# Predictions of a model fitted to DFT for real and hypothetical materials (not calculations)

According to ML-r²SCAN+rVV10, Ba4SbAsO (No. 107) (for T = 300 K) has a median phonon lifetime (heat-carrying modes) of 7 ps. At the ML-r2SCAN level, ThCd2Cu2As2P5 (No. 2) (for T = 300 K) shows a median phonon lifetime (heat-carrying modes) of 17 ps. According to ML-r2SCAN, MgSbAs (Pmn21) (at 300 K) has a median phonon lifetime (heat-carrying modes) of 31 ps. At the ML-r2SCAN level, Ga3Rh5O12 (R3) (at 300 K) shows a median phonon lifetime (heat-carrying modes) of 33 ps. At the ML-r2SCAN level, VTeO4 (No. 109) (for T = 300 K) shows a median phonon lifetime (heat-carrying modes) of 14 ps. At the ML-r2SCAN level, Bi6Ti3RuO18 (No. 1) (for T = 300 K) shows a median phonon lifetime (heat-carrying modes) of 5 ps. At the ML-r2SCAN level, Ba4N2Se (Cmcm) (at 300 K) shows a median phonon lifetime (heat-carrying modes) of 1.9 ps. According to ML-r²SCAN+rVV10, SrIn2S2Se2 (No. 66) (for T = 300 K) has a median phonon lifetime (heat-carrying modes) of 16 ps. According to ML-r2SCAN, K2CuF4 (potassium tetrafluorocuprate(II)) (No. 14) (for T = 300 K) has a median phonon lifetime (heat-carrying modes) of 3.4 ps. According to ML-r²SCAN+rVV10, In4AlSb5 (No. 160) (for T = 300 K) has a median phonon lifetime (heat-carrying modes) of 120 ps. At the ML-r²SCAN+U level, Mn(AsO4)F (No. 2) (for T = 300 K) shows a median phonon lifetime (heat-carrying modes) of 11 ps. According to ML-r²SCAN+rVV10, TeO3 (tellurium trioxide) (No. 11) (for T = 300 K) has a median phonon lifetime (heat-carrying modes) of 22 ps. At the ML-r²SCAN+U level, MnGeAs2O8 (No. 58) (for T = 300 K) shows a median phonon lifetime (heat-carrying modes) of 9 ps. At the ML-r2SCAN level, CuCoF3 (No. 167) (for T = 300 K) shows a median phonon lifetime (heat-carrying modes) of 1.7 ps. At the ML-r2SCAN level, Ca2ZrS4 (Cmmm) (at 300 K) shows a median phonon lifetime (heat-carrying modes) of 8 ps. According to ML-r2SCAN, RuSbAs (No. 31) (for T = 300 K) has a median phonon lifetime (heat-carrying modes) of 21 ps. At the ML-r²SCAN+U level, Li5Fe5Si7O24 (No. 1) (for T = 300 K) shows a median phonon lifetime (heat-carrying modes) of 9 ps. According to ML-r²SCAN+U, As2NiGaO6 (No. 146) (for T = 300 K) has a median phonon lifetime (heat-carrying modes) of 16 ps. At the ML-r2SCAN level, CsSr3BiO6 (No. 167) (for T = 300 K) shows a median phonon lifetime (heat-carrying modes) of 10 ps. According to ML-r2SCAN, ZnAu2F8 (No. 14) (for T = 300 K) has a median phonon lifetime (heat-carrying modes) of 8 ps. According to ML-r²SCAN+U, CuTi3O8 (No. 12) (for T = 300 K) has a median phonon lifetime (heat-carrying modes) of 4 ps. According to ML-r2SCAN, Ba4Sb6O19 (I23) (at 300 K) has a median phonon lifetime (heat-carrying modes) of 16 ps. At the ML-r2SCAN level, C3H7O5P (P21/c) (at 300 K) shows a median phonon lifetime (heat-carrying modes) of 3.5 ps. At the ML-r2SCAN level, Li6GaBSe3S3 (No. 38) (for T = 300 K) shows a median phonon lifetime (heat-carrying modes) of 19 ps.